Estimates, from a fitted model

For each compound: ML-estimated energy gap [eV]; ML-estimated incompressibility [GPa]; ML-estimated volume per atom [Å³]; ML-estimated static dielectric constant; ML-estimated melting temperature [K]
Mg0.14Co0.86O | 2.93, 172, 9.73, 14.4, 1800
Ag3BS4 | 1.94, 46.9, 19.76, 9.1, 910
NaIrClO3 [Pnma] | 1.07, 41.5, 15.61, 8.9, 780
NaInS1.67Se0.33 | 2.86, 44.9, 21.7, 14.7, 1200
Co2Tl5NdP12O24 [Pn-3] | 3.10, 40.2, 15.12, 10.0, 980
W9Cu2S11 | 1.17, 105, 17.68, 12.2, 1700
Ca1.2Sr0.8CuO3 | 1.55, 117, 13.34, 14.1, 2000
AgEuNdTe3 [Cmcm] | 1.26, 38.4, 31.0, 16.2, 1400
Tl0.01K0.99SrPO4 [Pnma] | 7.32, 61, 14.16, 10.6, 1600
CdCu2I4 | 2.80, 20.3, 32.7, 6.9, 730
CsSnCl2.56Br0.44 | 2.56, 19.6, 34.7, 27.3, 650
Ti3Dy2BaO10 | 3.32, 141, 12.50, 69, 2000
As4Pb9Se15 | 0.70, 37.2, 27.4, 121, 910
Cs0.94Rb0.06HgSbSe3 | 1.71, 17.9, 32.5, 17.1, 790
OsI2O | 0.72, 38.2, 25.4, 16.2, 890
InLiS2O8 | 5.25, 39.7, 12.42, 7.3, 1000
Cd3As0.97P1.03 | 0.22, 60, 23.8, 24.4, 1100
Zn3In2Se5.6S0.4 | 2.10, 43.9, 25.2, 9.9, 1300
Be3Fe2Si6O18 | 3.73, 142, 11.31, 6.7, 1700
Sb3ClO4 | 3.12, 29.6, 18.41, 14.7, 890
AlCsS2 | 4.70, 21.5, 29.9, 7.4, 1300
Eu2LiSI3N2 | 1.25, 30.5, 25.2, 10.7, 970
Li0.1Cu1.7S | 1.69, 81, 15.51, 12.8, 1200
Cs6Sb3In | 0.85, 15.7, 44.7, 13.1, 840